These calculated values have been blurred a little, so none is exact

[approximate r2SCAN] GaN (P63mc), vacancy-mediated Sc_Ga (V_Ga partner) in the -3 charge state, wurtzite: migration enthalpy (within the (0 0 1) plane) = 1.9 eV
[approximate HSE06] rutile TiO2 (P42/mnm), O monovacancy and the O vacancy on neighbouring sites (remark: sensitive to the host's soft mode): binding energy (positive if they attract) (between neutral defects) = 0.2 eV
[approximate HSE06] monoclinic HfO2, nearest-neighbor pair of a F interstitial and Y at a Hf site (remark: the host may rearrange around Y_Hf–F_i(-1); Y_Hf–F_i can rearrange into a lower defect; the host may rearrange around F_i(0); F_i can rearrange into a lower defect): stabilization energy of the pair in Y_Hf(-1) + F_i(0) → Y_Hf–F_i(-1) = 0.62 eV
[approximate HSE06] germanium, In at a Ge site paired with the Ge vacancy: energy of the -1/-2 transition above the valence band top = 0.4 eV
[approximate HSE06] wurtzite AlN, +2 state of mobile interstitial Mn, unpaired electrons: 5: hopping barrier for long-range diffusion (within the (0 0 1) plane) = 1.58 eV
[approximate HSE06] SiGe, ordered as zinc blende (the real alloy is random), As on Si's site next to B on Ge's site: binding energy in the neutral charge state = 1.35 eV
[approximate HSE06] rock-salt MgO, interstitial Sn atoms in charge state +2: migration energy (in all three dimensions) = 1.65 eV
[approximate HSE06] bixbyite Y2O3, O vacancy as a nearest neighbour of Zr at a site normally held by Y: binding energy of the pair in charge state +2 = -0.5 eV